Neural-network predictions for possibly hypothetical materials (not calculations)

1. NaAgFe2S4 (Pc), (010) surface, from the bulk band edges: ML-r2SCAN+rVV10 E_vac − E_CBM 4.8 eV
2. orthorhombic Ca3Ti2O7 (Cmc21): ML-r2SCAN shifted to the HSE06 gap optical birefringence at 589 nm 0.03